ML-r2SCAN+rVV10 gives the Sr2As(001) surface (space group I4/mmm, No. 139) a surface energy of 0.5 J/m2.
ML-r2SCAN+rVV10 gives As24Ge20Sb28Te28 glass (remark: a learned potential made the glass) a density of 5.6 g/cm³.